Estimated by a model fitted to DFT

When orthorhombic GeAsSe (001) with a cubic MgAg (100) overlayer is calculated with ML-predicted r²SCAN+rVV10 (remark: this method failed a lab check: work of separation), the interface separation energy is 1 J/m2.